Machine-learning estimates, not calculations

- orthorhombic GdScO<sub>3</sub>(001) with a cubic Mg<sub>2</sub>Sn(110) overlayer: ML-predicted r2SCAN+rVV10 work of separation W<sub>sep</sub> 1.3 J m-2
- P-6m2 WC(10-10) on R-3m NaHoS2(10-14): ML-predicted r2SCAN+rVV10 (remark: this method failed a lab check: work of separation) work of separation W<sub>sep</sub> 1 J m-2
- cubic YB<sub>12</sub>(110) with a cubic Au(111) overlayer: ML-predicted r2SCAN+rVV10 work of separation W<sub>sep</sub> 2.4 J m-2
- orthorhombic Ta<sub>5</sub>B<sub>6</sub>(010) with an orthorhombic TaB(111) overlayer: ML-predicted r2SCAN+rVV10 work of separation W<sub>sep</sub> 5.7 J m-2
- orthorhombic CaBr<sub>2</sub>(100) with a hexagonal NdGa<sub>2</sub>(0001) overlayer: ML-predicted r2SCAN+rVV10 (remark: this method failed a lab check: work of separation) work of separation W<sub>sep</sub> 0.7 J m-2
- cubic Po(100) with a tetragonal NbP(001) overlayer: ML-predicted r2SCAN+rVV10 work of separation W<sub>sep</sub> 2.8 J m-2
- tetragonal Si<sub>3</sub>Ge(110) [diamond structure (100)] with an orthorhombic SrNbO<sub>3</sub>(100) overlayer: ML-predicted r2SCAN+rVV10 (remark: this method failed a lab check: work of separation) work of separation W<sub>sep</sub> 1.9 J m-2
- cubic LaMg<sub>3</sub>(110) with a tetragonal NbPd<sub>3</sub>(112) overlayer: ML-predicted r2SCAN+rVV10 work of separation W<sub>sep</sub> 3 J m-2
- Fm-3m Pt(111) on P-421m BaS3(001): ML-predicted r2SCAN+rVV10 (remark: this method failed a lab check: work of separation) work of separation W<sub>sep</sub> 1.4 J m-2
- hexagonal Ba<sub>4</sub>Ta<sub>2</sub>O<sub>9</sub>(0001) with a monoclinic Ir<sub>4</sub>Si<sub>5</sub>(001) overlayer: ML-predicted r2SCAN+rVV10 (remark: this method failed a lab check: work of separation) work of separation W<sub>sep</sub> 1.1 J m-2
- rhombohedral Sr<sub>2</sub>NI(0001) with a cubic CuAu<sub>3</sub>(100) overlayer: ML-predicted r2SCAN+rVV10 (remark: this method failed a lab check: work of separation) work of separation W<sub>sep</sub> 0.8 J m-2
- tetragonal Hf<sub>3</sub>Ge(100) with a tetragonal Zr<sub>3</sub>Te(100) overlayer: ML-predicted r2SCAN+rVV10 work of separation W<sub>sep</sub> 3.5 J m-2
- rhombohedral NaHoS<sub>2</sub>(0001) with a cubic NiAl(111) overlayer: ML-predicted r2SCAN+rVV10 (remark: this method failed a lab check: work of separation) work of separation W<sub>sep</sub> 1.1 J m-2
- Li(110) in contact with Ta-terminated TaN(0001) (tungsten carbide structure): ML-predicted r2SCAN+rVV10 (remark: this method has passed no lab check, and failed one on pairs that react) work of separation W<sub>sep</sub> 2.7 J m-2
- Pm-3m LuMg(110) on F-43m YPtSb(110): ML-predicted r2SCAN+rVV10 (remark: this method failed a lab check: work of separation) work of separation W<sub>sep</sub> 2.4 J m-2
- P-62m TaN(10-10) on C2/c Ta6S(10-1): ML-predicted r2SCAN+rVV10 work of separation W<sub>sep</sub> 4 J m-2